ML estimates for possibly hypothetical materials

1. ScNb2Al (P4/mmm): ML-r2SCAN predicted band gap 0.00 eV
2. AlGa2AsSe2S (I-4): ML-r2SCAN mean lattice thermal conductivity with one isotope of each element at 300 K by the Boltzmann equation in r2SCAN 12.2 W/(m K)
3. La3CuGeS7 (P63), Ni on Cu's site: ML-r²SCAN with HSE06 band edges (remark: further charges may be stable) transition level above valence band (0/-1) 2.18 eV
4. YBiHf2O7 (R-3m), temperature: 300: ML-r2SCAN mean lattice thermal conductivity with one isotope of each element at 300 K by the Boltzmann equation in r2SCAN 1.83 W/(m K)
5. K2UCl5 (Pnma): ML-r²SCAN+U energy of formation -2.33 eV per atom
6. RbNaHgF6 (P312): ML-r2SCAN mean electron mass 21.0 electron masses
7. Y2Ir2In3 (Pbam): ML-r2SCAN predicted band gap 0.00 eV
8. amorphous Si0.42Hf0.21B0.19La0.18O1.815: ML-r²SCAN+rVV10 (remark: a learned potential made the glass) density 4.55 g/cm³
9. 1L-MoSe2/Rh(100): ML-r²SCAN+rVV10 unrelaxed work of separation 1.55 J/m²
10. MgAl (Cmcm), (130) surface: ML-r2SCAN work function 3.85 eV
11. Nb-doped Ti at 650 K: ML-r2SCAN free energy of segregation to grain boundaries -0.26 eV
12. amorphous Pb0.66Si0.18W0.16O1.5: ML-r2SCAN (remark: a learned potential made the glass) static dielectric constant 17.8
13. amorphous Hf0.41Mg0.17Se0.42: ML-r²SCAN with HSE06's shift (remark: a learned potential made the glass; this method failed a lab check) predicted Tauc gap 2.59 eV
14. La2Lu3Zn10Fe3Ge7 (I-4m2): ML-PBEsol shear modulus 57 GPa
15. C10H8O6Zn(20-1) slab (C2/c): ML-r2SCAN ionization potential 6.09 eV
16. film of tetragonal Mn2Au(001) on zircon-type ZrSiO4(110): ML-r²SCAN+rVV10 with HSE06 band edges (remark: this method failed a lab check) electron barrier 1.45 eV
17. amorphous Al0.07Ga0.03Ge0.11Se0.79: ML-r²SCAN+D3 (remark: a learned potential made the glass) predicted gap without tail states 1.59 eV
18. FeNiSb6(111) slab (Pn-3): ML-r²SCAN+rVV10 surface energy 1.02 J/m²
19. Ba2CuGe2O7(101) slab (P-42_1m), from the bulk band edges: ML-HSE06 ionization potential 6.41 eV
20. K7RbSnSe12 (P-43n): ML-r²SCAN+rVV10 energy of formation -1.01 eV per atom
21. GaCl2F (Ama2): ML-r²SCAN+rVV10 mean electron mass 0.56 electron masses
22. Ba3SrCa2W2O12 (P1): ML-r2SCAN static permittivity 26.5
23. CaZr6Ti4Te8Se10 (Amm2): ML-HSE06 predicted band gap 0.00 eV
24. MgPd6Cu5 (Cmmm): ML-r2SCAN predicted band gap 0.00 eV